Estimated by a model fitted to DFT

- rhombohedral SrSn<sub>2</sub>As<sub>2</sub>(0001)/orthorhombic YSi(001) interface: ML-predicted r²SCAN+rVV10 work per unit area to separate the interface into two free surfaces 0.82 J m-2
- I-42d CuGaSe2(101) on I4/mmm Sr2TiO4(110): ML-predicted r²SCAN+rVV10 work per unit area to separate the interface into two free surfaces 1.12 J m-2
- cubic HfO<sub>2</sub>(111)/hexagonal Li<sub>3</sub>P(0001) interface: ML-predicted r²SCAN+rVV10 work per unit area to separate the interface into two free surfaces 0.77 J m-2
- α-Ti<sub>3</sub>SiC<sub>2</sub>(0001)/cubic ZnSe(110) interface: ML-predicted r²SCAN+rVV10 (remark: this method failed a lab check: work of separation) work per unit area to separate the interface into two free surfaces 2.71 J m-2
- Pb(001) on top of TaN-terminated TaN(0001) (ε-TaN type): ML-predicted r²SCAN+rVV10 (remark: this method has passed no lab check, and failed one on pairs that react) reversible work per unit area to separate the interface into two free surfaces 1.05 J m-2
- hexagonal Nb<sub>2</sub>AlC(0001)/orthorhombic Bi<sub>2</sub>GeO<sub>5</sub>(100) interface: ML-predicted r²SCAN+rVV10 (remark: this method failed a lab check: work of separation) work per unit area to separate the interface into two free surfaces 4 J m-2
- body-centered tetragonal In(110)/orthorhombic Rb<sub>2</sub>S<sub>3</sub>(110) interface: ML-predicted r²SCAN+rVV10 (remark: this method failed a lab check: work of separation) work per unit area to separate the interface into two free surfaces 0.32 J m-2
- L21 Co<sub>2</sub>MnAl(110)/orthorhombic Ge<sub>2</sub>ON<sub>2</sub>(100) interface: ML-predicted r²SCAN+rVV10 (remark: this method failed a lab check: work of separation) work per unit area to separate the interface into two free surfaces 2.76 J m-2
- B2 TiRe(100)/B2 PrMg(100) interface: ML-predicted r²SCAN+rVV10 work per unit area to separate the interface into two free surfaces 3.5 J m-2
- tetragonal Si<sub>3</sub>Ge(210) [diamond structure (310)]/orthorhombic Sr<sub>2</sub>Sn(001) interface: ML-predicted r²SCAN+rVV10 work per unit area to separate the interface into two free surfaces 1.82 J m-2
- cubic KHgF<sub>3</sub>(110)/monoclinic HfSe<sub>3</sub>(001) interface: ML-predicted r²SCAN+rVV10 work per unit area to separate the interface into two free surfaces 0.29 J m-2
- cubic LaZn(110)/orthorhombic Rb<sub>2</sub>ZnCl<sub>4</sub>(010) interface: ML-predicted r²SCAN+rVV10 (remark: this method failed a lab check: work of separation) work per unit area to separate the interface into two free surfaces 0.41 J m-2
- trigonal Ti<sub>2</sub>O(01-11)/tetragonal AlInP<sub>2</sub>(001) [zincblende (100)] interface: ML-predicted r²SCAN+rVV10 (remark: this method failed a lab check: work of separation) work per unit area to separate the interface into two free surfaces 2.13 J m-2
- Ag(111) on top of anti-CdI2-type Ta<sub>2</sub>C(0001): ML-predicted r²SCAN+rVV10 (remark: this method has passed no lab check, and failed one on pairs that react) reversible work per unit area to separate the interface into two free surfaces 3.28 J m-2
- orthorhombic Sb<sub>2</sub>Se<sub>3</sub>(101)/cubic ZnGa<sub>2</sub>O<sub>4</sub>(100) interface: ML-predicted r²SCAN+rVV10 work per unit area to separate the interface into two free surfaces 0.88 J m-2
- L12 Ni<sub>3</sub>Si(111)/TiSi<sub>2</sub>(010) [Cmcm] interface: ML-predicted r²SCAN+rVV10 work per unit area to separate the interface into two free surfaces 3.8 J m-2
- tetragonal BaTiO<sub>3</sub>(110)/cubic C(111) interface: ML-predicted r²SCAN+rVV10 work per unit area to separate the interface into two free surfaces 1.92 J m-2
- hexagonal WC(11-20)/orthorhombic ZrSi(001) interface: ML-predicted r²SCAN+rVV10 work per unit area to separate the interface into two free surfaces 4.46 J m-2
- Cu(001) on top of anti-CdI2-type Nb<sub>2</sub>C(0001): ML-predicted r²SCAN+rVV10 (remark: this method has passed no lab check, and failed one on pairs that react) reversible work per unit area to separate the interface into two free surfaces 4.18 J m-2
- P4/mmm MnPt(101) on Pm-3m LuPd(110): ML-predicted r²SCAN+rVV10 work per unit area to separate the interface into two free surfaces 3.03 J m-2
- hexagonal Ru(0001)/rhombohedral RbNdS<sub>2</sub>(10-14) interface: ML-predicted r²SCAN+rVV10 (remark: this method failed a lab check: work of separation) work per unit area to separate the interface into two free surfaces 1.35 J m-2
- α-Pt<sub>2</sub>Si(101)/tetragonal Nb<sub>5</sub>Ge<sub>3</sub>(110) interface: ML-predicted r²SCAN+rVV10 work per unit area to separate the interface into two free surfaces 3.62 J m-2
- tetragonal BaWO<sub>4</sub>(101)/c-BN(110) interface: ML-predicted r²SCAN+rVV10 work per unit area to separate the interface into two free surfaces 0.36 J m-2
- orthorhombic Pt<sub>3</sub>Ge<sub>2</sub>(101)/cubic LaNi<sub>2</sub>(100) interface: ML-predicted r²SCAN+rVV10 work per unit area to separate the interface into two free surfaces 2.84 J m-2
- tetragonal ZnCN<sub>2</sub>(110)/cubic KZnF<sub>3</sub>(110) interface: ML-predicted r²SCAN+rVV10 work per unit area to separate the interface into two free surfaces 0.63 J m-2
- orthorhombic Nb<sub>3</sub>B<sub>4</sub>(001)/orthorhombic AuSn<sub>4</sub>(010) interface: ML-predicted r²SCAN+rVV10 work per unit area to separate the interface into two free surfaces 2.56 J m-2
- cubic RuAl(110)/trigonal CaCd<sub>2</sub>As<sub>2</sub>(0001) interface: ML-predicted r²SCAN+rVV10 (remark: this method failed a lab check: work of separation) work per unit area to separate the interface into two free surfaces 1.75 J m-2
- Cu3Au-type PaIr<sub>3</sub>(110)/cubic SrTl(110) interface: ML-predicted r²SCAN+rVV10 work per unit area to separate the interface into two free surfaces 3.43 J m-2
- fcc Pt(111)/trigonal SiO<sub>2</sub>(10-11) interface: ML-predicted r²SCAN+rVV10 (remark: this method failed a lab check: work of separation) work per unit area to separate the interface into two free surfaces 2.04 J m-2
- cubic Ca(100)/tetragonal Cu<sub>2</sub>CdSnS<sub>4</sub>(001) interface: ML-predicted r²SCAN+rVV10 (remark: this method failed a lab check: work of separation) work per unit area to separate the interface into two free surfaces 3.88 J m-2
- C2/m Pt3Si(11-1) on Pnma Fe3C(110): ML-predicted r²SCAN+rVV10 work per unit area to separate the interface into two free surfaces 3.68 J m-2
- P63/mmc Hf2S(0001) on P63/mmc WSe2(0001): ML-predicted r²SCAN+rVV10 (remark: this method failed a lab check: work of separation) work per unit area to separate the interface into two free surfaces 2.03 J m-2